ML estimates (not first-principles results):

crystal  theory  remark  material density [g cm⁻³]
amorphous Si0.54Sr0.27Al0.19O1.635  ML-r²SCAN+rVV10  a learned potential made the glass  3.07
amorphous SiZrOxNy (Si:Zr = 71:29, O:N = 33:67)  ML-r²SCAN+rVV10  a learned potential made the glass  3.74
amorphous Ni0.58Mg0.35Te0.07  ML-r²SCAN  a learned potential made the glass  5.79
amorphous Sb28Sn11Fe10Te51  ML-r²SCAN+rVV10  a learned potential made the glass  5.93
amorphous Ge0.23As0.4Sb0.06Te0.31  ML-r²SCAN+rVV10  a learned potential made the glass  5.26
amorphous Si43Hf36Ta14Ti7 oxide  ML-r²SCAN+rVV10  a learned potential made the glass  5.47
amorphous Fe0.49W0.31B0.2  ML-r²SCAN  a learned potential made the glass  12.15
amorphous Co0.92Zr0.08  ML-r²SCAN  a learned potential made the glass  8.67